ML-r²SCAN gives Lu2O7Ti2 (space group P41212) a conduction-band polaron mass of 10.8 m0.

ML-r²SCAN predicts that IrNi3Si4Y2 (space group P-4m2) has an average volume per atom of 15.0 Å³ per atom.